Predictions of a model fitted to DFT for possibly hypothetical materials.

Within ML-r²SCAN, CaSr7Si12O32 [P6_3mc] (at a temperature of 300 K) is found to have an isotopically pure lattice thermal conductivity of 1.72 W/(m K).
the InGaAs (In fraction 0.4375)/In0.4375Ga0.5625As0.875P0.125 heterojunction, pseudomorphic on GaAs(001) was studied in ML-HSE06 with spin–orbit coupling (remark: this method failed a lab check), where its electron barrier from the first layer into the second equals 0.07 eV.
O-site F in cesium silver oxide CsAgO [I4/mmm] was studied in ML-HSE (remark: further charges may be stable), where its transition level above valence band (+1/0) equals 1.85 eV.
Within ML-HSE, the (102) surface of Rb2HgSnSe4 [I-42m] (from the bulk band edges) is found to have an ionization potential of 5.27 eV.
AlSi8As [R3m] (at a temperature of 300 K) was studied in ML-r2SCAN+rVV10, where its isotopically pure lattice thermal conductivity equals 63 W/(m K).
Y migration by the vacancy mechanism in Y2C [R-3m] (path: the easiest) was studied in ML-r2SCAN+rVV10 on a learned potential's paths, where its migration barrier equals 1.32 eV.
the gadolinium molybdenum oxide Gd2MoO6 [I-42m] was studied in ML-r2SCAN and HSE06, where its static permittivity equals 12.8.
Within ML-HSE, Mn on Mg's site in MgTi2O2(PO4)2 [P21/c] (remark: further charges may be stable) is found to have a transition level above valence band (+1/0) of 2.42 eV.
P6/mmm CoSn(0001) on P21/c La2SiO5(010) was studied in ML-r2SCAN+rVV10 (remark: this method failed a lab check), where its work of separation equals 1.01 J/m².
amorphous Ge22Se45Te33 was studied in ML-r2SCAN+rVV10 (remark: a learned potential made the glass), where its density equals 4.72 g/cm³.
the Ti-terminated titanium diboride (0001)–cadmium(0001) interface was studied in ML-r2SCAN+rVV10 (remark: this method failed a lab check), where its work of separation equals 3.02 J/m².
Zn2InGa6 intermetallic [C2/m] was studied in ML-r²SCAN, where its bulk modulus equals 58 GPa.
Within ML-r2SCAN+rVV10 with HSE06 band edges, the yttrium indium oxide (11-20)/sodium azide (01-12) interface is found to have a valence offset (film less substrate) of -0.28 eV.
Within ML-r²SCAN, AgRhSe2 [R-3m] is found to have a static permittivity of 14.6.
Within ML-r2SCAN with HSE06 band edges, Ta-site vanadium in lanthanum tantalum oxide LaTaO4 [P2_1/c] (in the growth limit that most favours this defect) (remark: further charges may be stable) is found to have a formation energy with Fermi level in mid gap of 1.03 eV.
Within ML-r²SCAN, the (10-1) facet of Hf3BTe3 [P2_1/m] is found to have an adsorption energy of H by r2SCAN of 0.02 eV.
Within ML-r²SCAN, Pr2Co14Ga3 intermetallic [P4/mbm] is found to have an energy of formation of -0.10 eV per atom.
LiPt6Zn2 intermetallic [P4_2/mnm] was studied in ML-r²SCAN, where its energy of formation equals -0.45 eV per atom.
Within ML-r2SCAN+rVV10, the lead zirconate (100)/Ti2AlC(0001) interface (remark: this method failed a lab check) is found to have a work of separation of 2.42 J/m².
ordered GaTe0.25Se0.75 [P3m1] was studied in ML-r²SCAN, where its hole mass equals 0.39 m_e.
The (110) facet of HgAg2SiSe2S2 [Pmn2_1] was studied in ML-r²SCAN, where its ionization potential equals 5.51 eV.
Within ML-r2SCAN+rVV10, K2SnGeBr6 [Fm-3m] is found to have a hole mass of 0.138 m_e.
a film of Ta3AlC2(0001) on thallium tetrafluoroaluminate (001) was studied in ML-r2SCAN+rVV10 with HSE06 band edges (remark: this method failed a lab check), where its electron barrier equals 2.32 eV.
Within ML-r2SCAN+rVV10, SrY2Se4 [Pnma] (remark: without LO-TO splitting) is found to have a top optical phonon of 237 cm⁻¹.